Machine-learning estimates, not calculations

{"formula": "HfO2", "case": "As_Hf–V_Hf complex in charge state -3, polar orthorhombic", "xc": "estimated HSE06", "diffusion barrier [eV]": 3.12}
{"formula": "baddeleyite (ZrO2)", "case": "Zn on the Zr site beside substitutional C on the Zr sublattice", "xc": "ML-HSE06", "remark": "shallow levels aren't counted", "0/-1 level, VBM-referenced [eV]": 1.44}
{"formula": "C-type Y2O3", "case": "complex of a boron atom occupying an yttrium site and hafnium in place of one yttrium atom", "xc": "ML-estimated HSE06", "neutral complex dissociation energy [eV]": 0.62}
{"formula": "β-Si3N4", "sg": "P63/m", "case": "single B atom replacing Si and the C interstitial side by side", "xc": "ML-estimated HSE06", "neutral complex dissociation energy [eV]": 3.76}
{"formula": "Hf0.5Zr0.5O2 in hafnia's polar orthorhombic form, with Hf and Zr in alternate (001) planes", "case": "1NN complex of a single Lu atom replacing Zr with the La_Zr substitutional defect", "xc": "ML-HSE06", "binding energy (positive if they attract) (Fermi level at the host's own trapped hole's level) [eV]": 0.65}
{"formula": "zinc-blende ZnS", "sg": "F-43m", "case": "nearest-neighbor pair of a vacancy on the S site and a Sn_Zn substitution", "xc": "estimated HSE06", "remark": "shallow levels aren't counted", "CBM-referenced depth of ε(0/-1) [eV]": 0.42}
{"formula": "Si-I", "case": "Fe_Si substitutional defect and the H interstitial side by side", "xc": "ML-predicted HSE06", "binding energy (attraction positive) for Fe_Si(0) + H_i(-1) → Fe_Si–H_i(-1) [eV]": 0.85}
{"formula": "θ-Al2O3", "case": "one Y atom in place of a host Al atom and a single Mg atom replacing Al on neighbouring sites", "xc": "ML-estimated HSE06", "remark": "shallow levels aren't counted", "+1/0 level relative to the VBM [eV]": 0.24}
{"formula": "4H-SiC", "case": "complex of substitutional Cl on the C sublattice and N replacing a Si atom", "xc": "ML-estimated HSE06", "binding energy (positive if they attract) (Cl_C(+1) + N_Si(0) → Cl_C–N_Si(+1)) [eV]": 3.54}
{"formula": "2H-WSe2", "sg": "P63/mmc", "case": "C on Se's site next to Re on W's site", "xc": "ML-estimated HSE06", "binding energy when E_F lies at mid-gap [eV]": 0.56}
{"formula": "fluorite CaF2", "case": "complex of Al replacing a Ca atom and P in place of one F atom", "xc": "ML-HSE06", "binding energy of the pair in charge state 0 [eV]": 2.13}
{"formula": "zircon-type HfSiO4", "case": "nearest-neighbor pair of sodium substituting for hafnium and gallium at a hafnium site", "xc": "ML-predicted HSE06", "binding energy of the complex formed via Ga_Hf(-1) + Na_Hf(-2) → Ga_Hf–Na_Hf(-3) [eV]": -0.04}
{"formula": "2H-MoS2", "case": "Mo_S-W_Mo pair", "xc": "ML-estimated HSE06", "remark": "shallow levels aren't counted", "+1/0 level relative to the VBM [eV]": 0.64}
{"formula": "monoclinic Ga2O3", "case": "F at a site normally held by O immediately neighbouring Ta at a site normally held by Ga", "xc": "surrogate HSE06", "binding energy of the complex formed via F_O(+1) + Ta_Ga(+2) → F_O–Ta_Ga(+3) [eV]": -1.01}
{"formula": "rock-salt ZrN", "case": "Zr-site Ag with an adjacent Zr vacancy", "xc": "ML-predicted r2SCAN", "long-range migration barrier [eV]": 3.25}
{"formula": "cassiterite (SnO2)", "case": "silicon replacing a tin atom next to interstitial chlorine", "xc": "estimated HSE06", "charge-conserving binding energy for Si_Sn(+1) + Cl_i(+1) → Si_Sn–Cl_i(+2) [eV]": 0.75}